Output of a DFT surrogate.

ML-r²SCAN+U gives orthorhombic lanthanum molybdenum oxide La₃MoO₇ (space group Pmn2₁, #31) a c-axis electron effective mass of 3.6 mₑ.